Estimated by a model fitted to DFT

| formula | symmetry | case | method | remark | result |
|---|---|---|---|---|---|
| ferroelectric orthorhombic HfO<sub>2</sub> | - | Cr–Re defect pair (Cr<sub>i</sub>–Re<sub>Hf</sub>) | ML-estimated DFT-HSE06 | shallow levels aren't counted | transition level above valence band (0/-1) 4.3 eV |
| w-AlN | - | Zn–Y defect pair (Zn<sub>Al</sub>–Y<sub>Al</sub>) | ML-estimated DFT-HSE06 | shallow levels aren't counted | transition level above valence band (0/-1) 1.02 eV |
| monoclinic ZrO2 | P21/c | Cd on Zr's site next to interstitial N | ML-predicted DFT-HSE06 | shallow levels aren't counted | transition level above valence band (+3/+1) 0.67 eV |
| cubic BN | F-43m | K–Ga defect pair (K<sub>B</sub>–Ga<sub>B</sub>) | ML-estimated DFT-HSE06 | shallow levels aren't counted | transition level above valence band (0/-1) 2.24 eV |
| α-GaN | - | H–Cu defect pair (H<sub>i</sub>–Cu<sub>i</sub>) | estimated DFT-HSE06 | shallow levels aren't counted | transition level above valence band (+2/0) 2.14 eV |
| quartz (SiO<sub>2</sub>) | P3<sub>2</sub>21 | Na–Cu defect pair (Na<sub>i</sub>–Cu<sub>i</sub>) | ML-estimated DFT-HSE06 | shallow levels aren't counted | transition level above valence band (+3/+2) 0.91 eV |
| monoclinic Ga<sub>2</sub>O<sub>3</sub> | - | Li–In defect pair (Li<sub>Ga</sub>–In<sub>Ga</sub>) | estimated DFT-HSE06 | shallow levels aren't counted | transition level above valence band (+1/0) 1.05 eV |
| zinc blende GaAs | - | vacancy–P defect pair (V<sub>Ga</sub>–P<sub>Ga</sub>) | surrogate DFT-HSE06 | shallow levels aren't counted | transition level above valence band (+1/0) 0.04 eV |
| HfSiO4 | I41/amd | Ti on Hf's site next to W on Si's site | surrogate DFT-HSE06 | shallow levels aren't counted | transition level above valence band (-3/-4) 7.03 eV |
| 4H-SiC | P63mc | S on C's site next to Sn on Si's site | surrogate DFT-HSE06 | shallow levels aren't counted | transition level above valence band (+1/0) 2.59 eV |
| tetragonal ZrSiO<sub>4</sub> | I4<sub>1</sub>/amd | Mn–Al defect pair (Mn<sub>i</sub>–Al<sub>Si</sub>) | ML-DFT-HSE06 | shallow levels aren't counted | transition level above valence band (0/-1) 4.85 eV |
| sinoite (Si<sub>2</sub>N<sub>2</sub>O) | - | O–Mg defect pair (O<sub>N</sub>–Mg<sub>Si</sub>) | surrogate DFT-HSE06 | shallow levels aren't counted | transition level above valence band (-1/-3) 6.35 eV |